crystal & symmetry & system & theory & surface energy [J m⁻²] \\
\hline
SnMoSe$_{5}$ (10-11) surface & P3m1 & - & ML-r2SCAN+rVV10 & 0.37 \\
Y$_{4}$Ni$_{3}$Au (130) surface & Pmm2 & - & ML-DFT (r2SCAN) & 1.15 \\
Y$_{2}$Ir$_{2}$Al (001) surface & C2/c & - & ML-DFT (r2SCAN) & 1.56 \\
ZnScO$_{2}$ (112) surface & P-4m2 & - & ML-DFT (r2SCAN) & 0.74 \\
KSn2Br5 & Pna21 & (110) surface & ML-r2SCAN+rVV10 & 0.21 \\
Sr4Hf3TiO12 & Im-3m & (110) surface & ML-r2SCAN+rVV10 & 1.60 \\
Tl4ZnO3 & Cc & (20-1) surface & ML-DFT (r2SCAN) & 0.20 \\
Lu$_{2}$Gd$_{2}$C$_{3}$ (100) surface & I2$_{1}$3 & - & ML-DFT (r2SCAN) & 1.46 \\
Nb$_{2}$MoRh$_{9}$ (101) surface & P4/mmm & - & ML-DFT (r2SCAN) & 2.83 \\
TiW$_{2}$Si$_{6}$ (201) surface & C222 & - & ML-DFT (r2SCAN) & 2.01 \\
Ta$_{2}$Tc (116) surface & I4/mmm & - & ML-r2SCAN+rVV10 & 3.58 \\
LaLu15Se12S8O4 & P1 & (-311) surface & ML-DFT (r2SCAN) & 0.62 \\
WRe$_{3}$ (10-10) surface & P6$_{3}$/mmc & - & ML-DFT (r2SCAN) & 3.02 \\
YBi$_{3}$O$_{6}$ (511) surface & Pa-3 & - & ML-DFT (r2SCAN) & 0.53 \\
LaCuGe$_{2}$ (112) surface & Cmcm & - & ML-DFT (r2SCAN) & 0.90 \\
La$_{4}$P$_{2}$PdRh (102) surface & Amm2 & - & ML-r2SCAN+rVV10 & 1.04 \\
Y$_{2}$CoIr$_{3}$Si$_{4}$ (001) surface & P-4m2 & - & ML-DFT (r2SCAN) & 1.85 \\
RaCuScS$_{3}$ (010) surface & P1 & - & ML-DFT (r2SCAN) & 0.57 \\
NaCuZn3 & I4mm & (105) surface & ML-DFT (r2SCAN) & 0.78 \\
Ba$_{3}$(BO$_{3}$)P (0001) surface & P6$_{3}$/mmc & - & ML-r2SCAN+rVV10 & 0.89 \\
Nb$_{2}$V$_{2}$C$_{3}$ (001) surface & C2/m & - & ML-DFT (r2SCAN) & 2.45 \\
Co$_{5}$Ag$_{2}$Rh$_{3}$ (21-31) surface & P-62m & - & ML-DFT (r2SCAN) & 1.75 \\
Li$_{6}$WN$_{4}$ (102) surface & P4$_{2}$/nmc & - & ML-DFT (r2SCAN) & 1.02 \\
ZnLaSbTe (210) surface & Pca2$_{1}$ & - & ML-DFT (r2SCAN) & 0.51 \\